Calculated results with some random noise added

| crystal | symmetry | case | functional | remark | result |
|---|---|---|---|---|---|
| α-quartz SiO2 | P3221 | nearest-neighbor Sn(Si)–O(i) pair | approximate HSE06 | the host may rearrange around Sn_Si–O_i(-1) | complex binding energy for EF at midgap (isolated defects minus complex) 0.63 eV |
| baddeleyite-type HfO2 | - | nearest-neighbor Si(Hf)–Sr(Hf) pair | approximate HSE06 | some electrons of Si_Hf–Sr_Hf(-4) may be the host's own; some electrons of Si_Hf(-2) may be the host's own | complex binding energy for Si(Hf)^{2-} + Sr(Hf)^{2-} -> (Si(Hf)-Sr(Hf))^{4-} (isolated defects minus complex) 0.05 eV |
| GaAs | - | nearest-neighbor As(Ga)–V(Ga) pair | approximate HSE06 | As_Ga–v_Ga can rearrange into a lower defect; v_Ga can rearrange into a lower defect | complex binding energy for As(Ga)^{2+} + V(Ga)^{2-} -> (As(Ga)-V(Ga))^{0} (isolated defects minus complex) 1.7 eV |
| 4H-SiC | - | nearest-neighbor B(C)–F(C) pair | approximate HSE06 | - | complex binding energy for B(C)^{1-} + F(C)^{3+} -> (B(C)-F(C))^{2+} (isolated defects minus complex) 1.87 eV |
| GaN | - | nearest-neighbor Ca(Ga)–Si(Ga) pair | approximate HSE06 | - | complex binding energy for EF at the VBM (isolated defects minus complex) 0.36 eV |
| Si | - | nearest-neighbor Pt(Si)–Li(i) pair | approximate HSE06 | - | complex binding energy for Pt(Si)^{0} + Li(i)^{1+} -> (Pt(Si)-Li(i))^{1+} (isolated defects minus complex) 0.27 eV |
| ZnGaInO4 | P2/m | nearest-neighbor Al(Zn)–H(i) pair, alloy with ordered site occupancy | approximate HSE06 | - | complex binding energy for EF at the CBM (isolated defects minus complex) -0.67 eV |
| ordered Hf0.5Zr0.5O2 | Pc | nearest-neighbor Al(Hf)–La(Zr) pair, alloy with ordered site occupancy | approximate HSE06 | Al_Hf–La_Zr(0) can rearrange into a lower defect; the host may rearrange around Al_Hf–La_Zr(0); Al_Hf–La_Zr can rearrange into a lower defect | complex binding energy for neutral pair from neutral constituents (isolated defects minus complex) 2.2 eV |
| monoclinic Ga2O3 | - | nearest-neighbor Mg(Ga)–Zn(Ga) pair | approximate HSE06 | - | complex binding energy for EF at midgap (isolated defects minus complex) -0.97 eV |
| AlN | - | nearest-neighbor Hf(Al)–H(i) pair | approximate HSE06 | - | complex binding energy for Hf(Al)^{1+} + H(i)^{1+} -> (Hf(Al)-H(i))^{2+} (isolated defects minus complex) -0.52 eV |
| ZnO | - | nearest-neighbor N(O)–H(i) pair | approximate HSE06 | - | complex binding energy for N(O)^{0} + H(i)^{1+} -> (N(O)-H(i))^{1+} (isolated defects minus complex) 0.63 eV |
| m-ZrO2 | - | nearest-neighbor Mg(Zr)–V(O) pair | approximate HSE06 | - | complex binding energy for Mg(Zr)^{2-} + V(O)^{0} -> (Mg(Zr)-V(O))^{2-} (isolated defects minus complex) -0.16 eV |
| corundum (Al2O3) | - | nearest-neighbor Zr(Al)–Zr(Al) pair | approximate HSE06 | - | complex binding energy for neutral pair from neutral constituents (isolated defects minus complex) 2.2 eV |